Ag3PaSe4 in P2/c, #13 was studied in ML-HSE, where its predicted E_gap equals 1.3 eV.
Within ML-HSE, Rb3Mg2USe6 in C2/m, #12 is found to have a predicted E_gap of 2.4 eV.
Ba3Pd2Sb3 in Cmcm, #63 was studied in ML-HSE, where its predicted E_gap equals 0.0 eV.
Within ML-HSE, CrHf11O24 in P-1, #2 is found to have a predicted E_gap of 2.4 eV.
Cu3Ni16O19 in R3, #146 was studied in ML-HSE, where its predicted E_gap equals 2.6 eV.
Ce3HfZn2Hg6Te12 in Pmm2 was studied in ML-DD-RSH-CAM with spin-orbit coupling, where its predicted E_gap equals 0.6 eV.
Within ML-HSE, Pd3SnO8 in C2/m, #12 is found to have a predicted E_gap of 2.4 eV.
NaIn(PO4)F in C2/c, #15 was studied in ML-GW (G0W0@r²SCAN), where its predicted E_gap equals 6.8 eV.
RbZrPS5 in P-1, #2 was studied in ML-HSE, where its predicted E_gap equals 2.7 eV.
ScSbSe2 in P-1, #2 was studied in ML-HSE, where its predicted E_gap equals 0.1 eV.
ZnGa8Sn7F40 in C2 was studied in ML-HSE, where its predicted E_gap equals 5.2 eV.
Within ML-DD-r²SCANH with spin-orbit coupling, ScSbO4 in P21/c is found to have a predicted E_gap of 5.2 eV.